Values estimated by a neural network for possibly hypothetical materials (not first-principles results):

[ML-r2SCAN+rVV10] TiTeS homobilayer (remark: this method failed a lab check): work of separation = 0.319 J/m²
[ML-r2SCAN+rVV10] C7H6NiN5 (P21): hole mass = 11.4 m_e
[ML-r2SCAN+rVV10] monolayer SnS on Nb(110): unrelaxed work of separation = 4.46 J/m²
[ML-r2SCAN+rVV10 with HSE06 band edges] monoclinic As2Te3 (100)/cubic SrO (100) heterointerface: valence offset (film less substrate) = 0.66 eV
[ML-r2SCAN with hybrid band edges] a-Ga0.9Hf0.1O1.13N0.28 in contact with SiGe (remark: a learned potential made the glass; this method failed a lab check): electron barrier = -0.08 eV
[ML-r2SCAN+rVV10] Co (0001) on a Hf-terminated HfB2 (0001) substrate (remark: this method failed a lab check): work of separation = 5.00 J/m²
[ML-r2SCAN] Al3Be in contact with a-SiO2 (remark: a learned potential made the glass): unrelaxed work of separation = 1.03 J/m²
[ML-r2SCAN+rVV10 with HSE06 band edges] Cd (0001)–SnS monolayer interface (remark: this method failed a lab check): electron barrier = 0.73 eV
[ML-r2SCAN with HSE06 band edges] Na4P2Se6 (#1), selenium on the sodium site (remark: further charges may be stable): transition level above valence band (+1/0) = 1.08 eV
[ML-r2SCAN] Na2Ba3Sr3Mg2B6N12 (R-3m), (01-12) surface: ionization energy = 2.73 eV
[ML-r2SCAN] crystalline Nb3VN4 in contact with a-HfO2, interfacial oxygen 4.5 nm⁻² (remark: a learned potential made the glass; this method failed a lab check): effective work function = 4.91 eV
[ML-HSE06] S3SnZr (#62), fluorine dopant on a sulfur site (remark: further charges may be stable): transition level above valence band (+1/0) = 1.50 eV
[ML-r2SCAN+rVV10 with HSE06 band edges] monoclinic HfS3 (001)/B3 BeTe (110) heterointerface: valence offset (film less substrate) = -1.21 eV
[ML-r2SCAN on a learned potential's paths] Na3Os5Pb2 (#14), lead vacancy hopping, path: the easiest: migration barrier = 1.27 eV
[ML-r2SCAN] N38Zr37 (#160): predicted band gap = 0.00 eV
[ML-DD-r2SCANH with spin-orbit coupling] Cu3S2Te2V (#2): predicted band gap = 1.06 eV